Crystal & Theory & Remark & Result \\
\hline
B-ended VB2(0001)–Pt(001) interface & ML-r2SCAN+rVV10 & this method failed a lab check & reversible work per unit area to separate the interface into two free surfaces 4.39 J m-2 \\
junction between GaAs1−xPx (x = 0.3125) and In0.5625Al0.0625Ga0.375P grown on InP(001) & ML-HSE06 with spin–orbit coupling & this method failed a lab check & conduction band step from GaAs0.6875P0.3125 to In0.5625Al0.0625Ga0.375P 0.15 eV \\